| Formula | Symmetry | Theory | Estimated band gap [eV] |
|---|---|---|---|
| ordered ZnTe0.75S0.25 | Pmm2 | ML-r²SCAN+rVV10 | 1.37 |